Surrogate-model predictions

BN (F-43m), Re on B's site next to a vacancy of B by ML-predicted HSE06 hybrid DFT (remark: shallow levels aren't counted) → trap level Et − Ev (-2/-3) 5.57 eV
diamond cubic Si (Fd-3m), P on Si's site next to interstitial Mn by ML-predicted HSE06 hybrid DFT (remark: shallow levels aren't counted) → trap level Et − Ev (+2/+1) 0.54 eV
rhombohedral AlLaO3, phosphorus-sulfur pair (P_O–S_O) by surrogate HSE06 hybrid DFT (remark: shallow levels aren't counted) → trap level Et − Ev (+5/+3) 1.5 eV
β-Ga2O3, magnesium-niobium pair (Mg_Ga–Nb_Ga) by ML-HSE06 hybrid DFT (remark: shallow levels aren't counted) → trap level Et − Ev (0/-1) 4.05 eV